Rough figures, taken from calculations and perturbed at random

β-Ga2O3, Mg_Ga-Zn_Ga complex by approximate HSE06 -> E_B (neutral) 0.9 eV
α-quartz SiO2 (P3221), nearest-neighbor pair of Sn on the Si site and an As_Si substitution by approximate HSE06 -> charge-neutral pair binding energy 0.02 eV
crystalline InGaZnO4, with Ga and Zn ordered in rows, S on interstitial sites [0] by approximate HSE06 -> migration energy (along [0 1 0]) 0.86 eV
bixbyite Y2O3, nearest-neighbor pair of Ge in place of one Y atom and Al replacing an Y atom by approximate HSE06 (remark: the host may rearrange around Al_Y–Ge_Y(+3)) -> binding energy (positive if they attract) (Al_Y(+2) + Ge_Y(+1) → Al_Y–Ge_Y(+3)) 0.45 eV
monoclinic HfO2 (P21/c), Sc on Hf's site next to interstitial Cu by approximate HSE06 -> complex binding energy for total charge +2 1.23 eV
wurtzite AlN (P63mc), lithium in place of one aluminum atom paired with oxygen substituting for nitrogen by approximate HSE06 -> binding energy in the neutral charge state 5.94 eV
2H-WSe2 (P63/mmc), complex of substitutional Cl on the Se sublattice and the Se vacancy by approximate HSE06 -> binding energy associated with Cl_Se(+1) + v_Se(-1) → Cl_Se–v_Se(0) 0.8 eV
monoclinic ZrO2 (P21/c), substitutional Ge on the Zr sublattice paired with substitutional La on the Zr sublattice by approximate HSE06 -> charge-conserving binding energy for Ge_Zr(-2) + La_Zr(-1) → Ge_Zr–La_Zr(-3) 0 eV
BN, interstitial Co atom [+1], hexagonal, unpaired electrons: 2 by approximate r2SCAN -> migration barrier (within the (0 0 1) plane) 0.9 eV
SiGe, ordered as zinc blende (the real alloy is random), tin replacing a germanium atom beside antimony replacing a silicon atom by approximate HSE06 (remark: Sn_Ge(0) can rearrange into a lower defect) -> pair binding energy for a Fermi level at the conduction band's bottom -0.12 eV
silicon, Bi_Si-S_Si complex by approximate HSE06 -> Fermi-level-dependent binding energy at the conduction band's bottom 1.62 eV
diamond-cubic Ge (Fd-3m), one As atom in place of a host Ge atom paired with one As atom in place of a host Ge atom at nearest-neighbour distance by approximate HSE06 -> binding energy (positive if they attract) (Fermi level at the conduction band's bottom) 0.2 eV
La2O3 (P-3m1), N interstitial with charge -3, hexagonal by approximate r2SCAN -> migration barrier (within the (0 0 1) plane) 1.61 eV
cubic ZnSe, complex of the H interstitial and an extra H atom between lattice sites at nearest-neighbour separation by approximate HSE06 -> ε(+2/0) above the valence band maximum 0.45 eV
θ-Al2O3, vacancy on the Al sublattice adjacent to the F-on-O substitution by approximate HSE06 -> binding energy for all-neutral constituents 6.3 eV
zinc-blende GaAs, As on Ga's site next to interstitial H by approximate HSE06 -> binding energy at E_F = the valence band's top 0.53 eV
NiSi (Pnma), Sn(Ni) diffusing via V(Ni), orthorhombic by approximate r2SCAN -> long-range migration barrier (along [0 1 0]) 2.67 eV
zinc-blende BAs, Be(B) diffusing via V(B) carrying total charge -4 by approximate r2SCAN (remark: The guest and the vacancy have formal charges of one sign, so they may repel, and be kept together only by the definition; In r2SCAN a form with the empty site further from the guest, or the host further rearranged, lies up to 0.3 eV below the lowest compact form; The r2SCAN search in 216 sites also met a path whose top is at only about 3.1 eV) -> rate-limiting migration barrier (in all three dimensions) 3.73 eV
orthorhombic YF3, diffusing La interstitials carrying total charge +3 by approximate r2SCAN (remark: In r2SCAN a form with the displaced host atom further from the guest, or the host further rearranged, lies up to 0.4 eV below the lowest compact form) -> activation energy for migration (within the (1 0 0) plane) 1.75 eV
rock-salt MgO, substitutional Ti on the Mg sublattice paired with the Mg vacancy by approximate HSE06 -> ε(+2/+1) referenced to the valence band edge -0.06 eV
Hf0.5Zr0.5O2 in hafnia's polar orthorhombic form, with Hf and Zr in alternate (001) planes, single Si atom replacing Hf as a nearest neighbour of C substituting for O by approximate HSE06 -> energy of the +4/+2 transition above the valence band top 2.65 eV
zircon-type HfSiO4, B_Si-La_Hf complex by approximate HSE06 -> energy of the -1/-2 transition above the valence band top 1.61 eV
rock-salt ZrN, W on the Zr site paired with a Zr vacancy by approximate r2SCAN (remark: The lowest form has the vacancy as far from the guest as the definition allows, so they may repel, and be kept together only by the definition) -> energy barrier for diffusion (excluding formation) (in all three dimensions) 4.1 eV
hexagonal GaN, one Be atom in place of a host Ga atom in the first coordination shell of P at a site normally held by N by approximate HSE06 (remark: Be_Ga–P_N(+5) can rearrange into a lower defect; Be_Ga–P_N(+5) has rearranged away from the named sites; Be_Ga–P_N(+5) may not be converged; Be_Ga–P_N can rearrange into a lower defect) -> binding energy when E_F lies at the valence band's top 3.35 eV
cuprite Cu2O, interstitial H in the +1 charge state by approximate HSE06 -> migration barrier (in all three dimensions) 0.05 eV
GaSb (F-43m), Hf migration by the interstitial mechanism, zinc-blende, charge +1, unpaired electrons: 3 by approximate r2SCAN (remark: If the spin changes on the way, to 1 unpaired electrons, the barrier in r2SCAN could be as low as 1.19 eV) -> migration barrier (in all three dimensions) 1.86 eV
bulk 2H-MoS2, substitutional Cl on the S sublattice next to Cl replacing a S atom by approximate HSE06 -> transition level below conduction band (+1/0) 0.55 eV
AlAs (F-43m), In migration by the vacancy mechanism, zinc-blende, on Al's site, paired with a vacancy of Al, charge -3 by approximate r2SCAN -> rate-limiting migration barrier (in all three dimensions) 1.57 eV
Y3Al5O12 (Ia-3d), interstitial Cl diffusion, garnet, charge +1 by approximate r2SCAN -> migration barrier (in all three dimensions) 1.43 eV
anatase (TiO2), nearest-neighbor pair of an Y_Ti substitution and N at an O site by approximate HSE06 (remark: N_O–Y_Ti(+6) may not be converged; N_O–Y_Ti(+4) has rearranged away from the named sites; N_O–Y_Ti(+4) may not be converged; the host may rearrange around N_O–Y_Ti(+4); the host may rearrange around N_O–Y_Ti(+6)) -> +6/+4 level relative to the VBM 1.06 eV
zircon, ZrSiO4, N at an O site paired with a P_Si substitution by approximate HSE06 (remark: the host may rearrange around N_O–P_Si(+3)) -> complex binding energy, N_O(+2) + P_Si(+1) → N_O–P_Si(+3) -0.91 eV
GeO2 (P3121), interstitially diffusing Ca in the +2 charge state, α-quartz by approximate r2SCAN -> energy barrier for diffusion (excluding formation) (along [0 0 1]) 0.54 eV